monoclinic Ca4GaO10B3 in Cm, point defect Ca_{Ga}, in the growth limit that most favours this defect by ML-r2SCAN with HSE06 band edges (remark: further charges may be stable) => formation energy with Fermi level in mid gap 0.89 eV
hexagonal Ta4CaO11 in P6322, point defect Fe_{i} by an ML model of the study of a defect (r2SCAN, against HSE06's band edges, with one trapped carrier's self-interaction removed) (remark: further charges may be stable) => defect's formation energy in mid-gap, under the growth that favours it -0.35 eV
triclinic C20H18O2 in P-1, point defect B_{C}, in the growth limit that most favours this defect by ML-r2SCAN with HSE06 band edges (remark: further charges may be stable) => formation energy with Fermi level in mid gap 2.12 eV
monoclinic ZrMgNa2S4 in P2/m, point defect H_{i}, in the growth limit that most favours this defect by ML-r2SCAN+rVV10 with HSE06 band edges (remark: further charges may be stable) => formation energy with Fermi level in mid gap 0.89 eV
tetragonal AlCd2AgS4 in I-42m, point defect Ge_{S}, in the growth limit that most favours this defect by ML-r2SCAN with HSE06 band edges (remark: further charges may be stable) => formation energy with Fermi level in mid gap 2.87 eV
orthorhombic SnBaO3 in Pnma, point defect Sc_{Sn}, in the growth limit that most favours this defect by ML-r2SCAN with HSE06 band edges (remark: further charges may be stable) => formation energy with Fermi level in mid gap 0.69 eV
tetragonal Cd3ZnTe4 in I-42m, point defect Cd_{Te}, in the growth limit that most favours this defect by ML-r2SCAN+rVV10 with HSE06 band edges (remark: further charges may be stable) => formation energy with Fermi level in mid gap 2.17 eV
Ag2Al2SeO3 in C2, Al vacancy, in the growth that favours it most by ML-r2SCAN with HSE06 band edges (remark: further charges may be stable) => formation energy with Fermi level in mid gap 4.38 eV